compound	method	remark	dens. [g/cm³]
amorphous germanium silicon tantalum oxide (Ge$_{0.65}$Si$_{0.27}$Ta$_{0.08}$O$_{2.04}$)	ML-r2SCAN+rVV10	a learned potential made the glass	3.58
amorphous Sn75Ga14In11 oxide	ML-r2SCAN+rVV10	a learned potential made the glass	6.49
amorphous tantalum yttrium oxide (Ta$_{0.94}$Y$_{0.06}$O$_{2.44}$)	ML-r2SCAN+rVV10	a learned potential made the glass	7.42
amorphous hafnium scandium zirconium oxide (Hf$_{0.68}$Sc$_{0.2}$Zr$_{0.12}$O$_{1.9}$)	ML-r2SCAN+rVV10	a learned potential made the glass	8.06
amorphous tantalum bismuth aluminum oxide (Ta$_{0.62}$Bi$_{0.26}$Al$_{0.12}$O$_{2.12}$)	ML-r2SCAN+rVV10	a learned potential made the glass	7.60
amorphous Ni-P-C (8 at.% P and 5 at.% C, balance Ni)	ML-DFT-r2SCAN	a learned potential made the glass	8.54
amorphous Ti84Si16 oxide	ML-r2SCAN+rVV10	a learned potential made the glass	3.60
amorphous hafnium silicon tantalum lanthanum oxide (Hf$_{0.64}$Si$_{0.24}$Ta$_{0.06}$La$_{0.06}$O$_{2}$)	ML-r2SCAN+rVV10	a learned potential made the glass	7.39
amorphous Zr95Fe5 oxide	ML-r2SCAN+rVV10	a learned potential made the glass	5.52
amorphous Si53Hf24Ni11Ge12 oxide	ML-r2SCAN+rVV10	a learned potential made the glass	4.24
amorphous Sb21Si29Ag6Se44	ML-r2SCAN+rVV10	a learned potential made the glass	4.50
amorphous silicon zirconium boron magnesium oxide (Si$_{0.69}$Zr$_{0.14}$B$_{0.11}$Mg$_{0.06}$O$_{1.885}$)	ML-r2SCAN+rVV10	a learned potential made the glass	2.63
amorphous Ni-Pb-N (25 at.% Pb and 23 at.% N, balance Ni)	ML-DFT-r2SCAN	a learned potential made the glass	8.73
amorphous hafnium barium oxide (Hf$_{0.84}$Ba$_{0.16}$O$_{1.84}$)	ML-r2SCAN+rVV10	a learned potential made the glass	8.58
amorphous N-Cu-Bi (39 at.% Cu and 14 at.% Bi, balance N)	ML-DFT-r2SCAN	a learned potential made the glass	6.45
amorphous Fe-Co-Ta-B (15 at.% Co, 10 at.% Ta and 9 at.% B, balance Fe)	ML-DFT-r2SCAN	a learned potential made the glass	9.13